Estimates, from a fitted model

For each compound: ML-estimated enthalpy of formation [eV/at.]; ML-estimated room-temperature thermal conductivity [W/(cm K)]; ML-estimated characteristic Debye temperature [K]; ML-estimated coefficient of linear thermal expansion [10⁻⁶ K⁻¹]
Ca5CrO8, -2.95, 0.031, 491, 13
Li4Sc6TeO14, -3.15, 0.030, 599, 11
CdNiO2, -1.27, 0.09, 395, 12
LaVSi6, -0.40, 0.047, 491, 10
GePbO4, -1.39, 0.12, 432, 5.1
Co0.97Pt1.03, -0.12, 0.8, 317, 14
YTc, -0.11, 0.20, 243, 8
triclinic HI3 (space group #2), 0.01, 0.010, 108, 42
BiFe, 0.14, 0.074, 202, 17
Br3Ce2Rh, -1.72, 0.011, 161, 18
Y5P3, -1.45, 0.048, 332, 11
P3Ru, -0.58, 0.22, 571, 6.2
Co4As3, -0.26, 0.038, 362, 12
K3InSbAs, -0.54, 0.009, 181, 26
La3Mg5, -0.15, 0.12, 249, 15
ZrAu2O2F6, -1.99, 0.015, 208, 17
Rb2Te5, -0.56, 0.0073, 136, 30
LaIn5, -0.37, 0.24, 190, 17
Li4Sb (space group P63/mmc), -0.62, 0.11, 368, 29
tetragonal Zr2As (space group #140), -1.05, 0.11, 323, 10
Al4Si3, -0.04, 0.08, 502, 10
Eu4Rh, -0.32, 0.016, 125, 25
In5B3O12, -2.23, 0.10, 480, 7.2
CdH2, 0.17, 0.037, 243, 25